Estimated by a model fitted to DFT

zinc-blende GaAs, Cl-on-As substitution and the Y_Ga substitutional defect on neighbouring sites by surrogate HSE06 (remark: shallow levels aren't counted) → ε(+1/0) referenced to the valence band edge 0.92 eV
sapphire (Al2O3), Na_Al-O_Al pair by ML-HSE06 (remark: shallow levels aren't counted) → -5/-6 level, VBM-referenced 7.38 eV